Estimates, from a fitted model

FeRuMnGe has a room-temperature ML-estimated Debye temperature θ_D of 388 K.
Er4SnPd has a room-temperature ML-estimated Debye temperature θ_D of 245 K.
HfAl0.25Zn2.75 has a room-temperature ML-estimated Debye temperature θ_D of 422 K.
Ho2Sb2Rh has a room-temperature ML-estimated Debye temperature θ_D of 233 K.
Ta0.96Zr0.04 has a room-temperature ML-estimated Debye temperature θ_D of 269 K.
Ca0.06O6RuSr1.94Tb has a room-temperature ML-estimated Debye temperature θ_D of 494 K.
Ge3Ir has a room-temperature ML-estimated Debye temperature θ_D of 425 K.
TbCo0.7104Sn1.9Pd0.0296 has a room-temperature ML-estimated Debye temperature θ_D of 262 K.
Ga0.06Ni2.94Sn4 has a room-temperature ML-estimated Debye temperature θ_D of 303 K.
HoIn4Cu3O12 has a room-temperature ML-estimated Debye temperature θ_D of 386 K.
In2Ni has a room-temperature ML-estimated Debye temperature θ_D of 264 K.